formula & symmetry & functional & unscreened plasma frequency [eV] \\
\hline
tetragonal Ga$_2$Au$_2$Y & I4/mmm, #139 & ML-DFT (r2SCAN) & 6.2 \\